Approximate values from a learned model for materials that may not exist.

MgCoGaO$_{4}$ [P4$_{1}$22], at 300 K by ML-r2SCAN+U => lattice component of thermal diffusivity 14 mm²/s
SrPd3Ge2 [P21/c] by ML-DFT (r2SCAN) => reflectance at the dip 44 %
C$_{32}$H$_{26}$N$_{2}$O$_{4}$ [P-1] by ML-r2SCAN+rVV10 => predicted smallest direct gap 2.7 eV
Cs3ScV2InPO12 [P1] by ML-r2SCAN shifted to the HSE06 gap => optical absorption edge at 10 μm⁻¹ (direct transitions only) 5.3 eV
GeTa$_{2}$O$_{6}$ [P-1], at 300 K by ML-r2SCAN+U => median mean free path (MFP) of heat-conducting phonons 38 nm
Th$_{6}$Ta$_{4}$Mn$_{23}$CrSn [Pmn2$_{1}$] by ML-DFT (r2SCAN) => maximum local magnetic moment 3.6 μ_B
CaLaGa$_{3}$OSe$_{6}$ [P2$_{1}$] by ML-DFT (r2SCAN) => α$_{el}$ 45 Å³ per formula unit
VNi$_{6}$Ir$_{2}$ [C2/m] by ML-DFT (r2SCAN) => spin polarization P of the electric current 4 %
Sr2Cu2CoO7 [I4/mmm] by ML-r2SCAN+U => mean imaginary part of the interband dielectric function from 800 to 2500 nm 15
Na$_{2}$Gd$_{2}$B$_{2}$TeO$_{10}$ [P2$_{1}$/c] by ML-r2SCAN + SOC => spin-splitting energy ΔE (CB) 0 meV
C2H12WN6O4 [P21/m] by ML-r2SCAN+rVV10 shifted to the HSE06 gap => optical absorption edge at 10 μm⁻¹ (direct transitions only) 6.1 eV
Zn$_{2}$H$_{6}$FeCl$_{3}$Te [Pbcm] by ML-r2SCAN+rVV10 shifted to the HSE06 gap => long-wavelength refractive index 2.0
In$_{5}$FeSb$_{3}$ [P6$_{3}$/mcm] by ML-DFT (r2SCAN) => interband contribution to ε$_{2}$ at 1.5 eV 48
Fe$_{4}$Co$_{8}$GaSe$_{3}$ [R-3m] by ML-DFT (r2SCAN) => transverse sound velocity 2.6 km s⁻¹
Ca$_{3}$Zr$_{2}$SnN$_{6}$ [C2/m], at 300 K by ML-DFT (r2SCAN) => phonon frequency below which 90% of the heat is carried 259 cm^-1
Sc$_{2}$Ir$_{2}$Mn [I4/mmm] by ML-DFT (r2SCAN) => spin polarization at the Fermi level 6 %
Cs$_{2}$PtSe$_{12}$ [P2$_{1}$3] by ML-DFT (r2SCAN) => r²SCAN energy gap without spin-orbit interaction 1.3 eV
SrCu$_{4}$InAs$_{2}$ [P4/mmm] by ML-DFT (r2SCAN) => worst-axis ρ$_{0λ}$ 26 ×10⁻¹⁶ Ω m²
KTlSn2Br6 [R3] by ML-r2SCAN+rVV10 => E$_{coh}$ 3.0 eV/atom
LiHf2Mn3TeN3 [F-43m] by ML-DFT (r2SCAN) => ε″(633 nm) 12
Mg$_{3}$Al [I4/mmm] by ML-DFT (r2SCAN) => c$_{V}$(298 K) 0.92 J/(g K)
Fm-3m MgO(100) on Immm Rb2PtS2(011), fit 2 by ML-r2SCAN+rVV10 => potential step due to the interface dipole 0.8 eV
Sr6Cu2Pd [Immm] by ML-DFT (r2SCAN) => N(E$_{F}$) 0.63 per eV per atom
Ca$_{6}$VP$_{3}$O$_{16}$ [I-4] by ML-r2SCAN shifted to the HSE06 gap => long-wavelength birefringence 0.012